ML estimates for real and hypothetical materials (not simulated directly).

With ML-r2SCAN+U and HSE06, we obtain for CaNiSnF₆ (P312) an electronic permittivity of 2.55.
With ML-r²SCAN, we obtain for Sr3RuN3 (P63/m) a predicted band gap of 0.00 eV.
Calculations on Ag3NbO6 (P1) with ML-r2SCAN+U yield a plasma frequency of 0.46 eV.
With ML-HSE, we obtain for RaGd₂O₄ (Fd-3m) a predicted band gap of 4.30 eV.
With ML-GGA-PBEsol, we obtain for Zn3Si3C8 (Pbam) a resistivity at 300 K of 19.3 μΩ cm.
With ML-r²SCAN, we obtain for InHf9TaO21 (C2) a predicted band gap of 2.27 eV.
Calculations on the (111) surface of RhSn (P213) with ML-r²SCAN yield a surface energy of 1.26 J/m2.
With ML-r2SCAN+rVV10 with HSE06 band edges, we obtain for the rutile iridium oxide (101)/tetragonal calcium molybdate (001) interface (remark: this method failed a lab check) an electron barrier of 1.48 eV.
With ML-r²SCAN, we obtain for ZrPdCuSi₂ (I-4m2) a bulk modulus of 166 GPa.
Calculations on a (11-20) slab of CdSn₂Sb₂ (R-3m) with ML-r2SCAN+rVV10 yield a surface energy of 0.54 J/m2.
With ML-r²SCAN, we obtain for the (0001) surface of YAl2Cr4B2 (R-3m) a work function of 3.37 eV.
Calculations on amorphous TaWAlOx (Ta:W:Al = 51:27:22) with ML-r²SCAN (remark: a learned potential made the glass) yield a static dielectric constant of 12.1.
Calculations on a (1 6 0) slab of cadmium metavanadate (C2) (from the bulk band edges) with ML-HSE yield an ionization potential of 9.13 eV.
Calculations on β-Al₀.₂₅In₀.₅Ga₁.₂₅O₃/β-Ga₂O₃, pseudomorphic on β-Al₀.₅In₀.₂₅Ga₁.₂₅O₃(010) with an ML model of a dielectric-dependent hybrid with spin–orbit coupling (remark: this method failed a lab check) yield an electron barrier from the first layer into the second of 0.27 eV.
With ML-r²SCAN, we obtain for Pd₅Si₂ (I4/mmm) a plasma frequency of 5.33 eV.
With ML-r2SCAN+rVV10 with HSE06 band edges, we obtain for interstitial Rb in Rb2Y2Sn7Ge3S18 (C2221) (in the growth that favours it most) (remark: further charges may be stable) a formation energy with Fermi level in mid gap of 1.91 eV.
Calculations on hexagonal yttrium indate (P6₃cm) with ML-r²SCAN yield an electronic permittivity of 4.06.
Calculations on Mg vacancy hopping in FeMg₃ (P1) (path: the easiest) with ML-r2SCAN on a learned potential's paths yield a migration barrier of 0.31 eV.
With ML-HSE, we obtain for HfZrI8 (P2) an electronic permittivity of 4.64.
Calculations on Ag13Al3 (Amm2) with ML-GGA-PBEsol yield a resistivity at 300 K of 6.3 μΩ cm.
With ML-r2SCAN+rVV10 with HSE06 band edges, we obtain for the cubic niobium monoxide (100)/tetragonal InGaSb₂ (100) [zincblende (110)] interface (remark: this method failed a lab check) an electron barrier of 0.04 eV.
With ML-r2SCAN+rVV10, we obtain for Pb(001) on Sr2TiO4(001) (K2NiF4 structure) (remark: this method failed a lab check) a work of separation of 0.50 J/m².
Calculations on YZn₁₂ deposited on Ga₂AsP (001) with ML-r²SCAN yield an interface energy of 0.62 J/m².
Calculations on Dy₂SnO₅ (Cm) with ML-r²SCAN yield an electronic permittivity of 3.83.